| Compound | Space group | System | Method | Defect formation energy E_form of a closely spaced antisite pair [eV] |
|---|---|---|---|---|
| VCaO3 | No. 11 | V–Ca antisite pair, charge: 0 | ML-DFT-r2SCAN | 2.77 |
| Sc2CaTe4 | No. 10 | Ca–Sc antisite pair, charge: 0 | ML-DFT-r2SCAN | 0.43 |
| SnRh4As3 | No. 6 | Rh–As antisite pair, charge: 0 | ML-DFT-r2SCAN | 2.75 |
| Ag6Cu2ZnSc3Ba8 | No. 25 | Zn–Cu antisite pair, charge: 0 | ML-DFT-r2SCAN | -0.06 |
| Ag2Al | No. 63 | Ag–Al antisite pair, charge: 0 | ML-DFT-r2SCAN | 0.35 |
| Cu63Sb | No. 225 | Cu–Sb antisite pair, charge: 0 | ML-DFT-r2SCAN | 0.56 |
| Al2GaGe | No. 160 | Al–Ga antisite pair, charge: 0 | ML-DFT-r2SCAN | 0.06 |
| CaMn2As2 | I4/mmm | As and Mn on each other's sites, charge: 0 | ML-DFT-r2SCAN | 4.39 |
| LiTe | No. 225 | Te–Li antisite pair, charge: 0 | ML-DFT-r2SCAN | 2.11 |
| In6Mg5Sr | No. 36 | Sr–Mg antisite pair, charge: 0 | ML-DFT-r2SCAN | 0.60 |
| SrMgGe | Pnma | Mg and Sr on each other's sites, charge: 0 | ML-DFT-r2SCAN | 1.68 |
| Mn2SbO6 | P42/mnm | Mn and Sb on each other's sites, charge: 0 | ML-r2SCAN+U | 0.39 |
| WPt9Zn2 | P4/mmm | Pt and Zn on each other's sites, charge: 0 | ML-DFT-r2SCAN | 0.22 |
| PdAl2O4F2 | No. 62 | Al–Pd antisite pair, charge: 0 | ML-DFT-r2SCAN | 0.99 |
| CdGeP2 | I-42d | Cd and Ge on each other's sites, charge: 0 | ML-DFT-r2SCAN | 1.64 |
| Sn2As2Se5 | No. 164 | Sn–Se antisite pair, charge: 0 | ML-r2SCAN+rVV10 | 1.61 |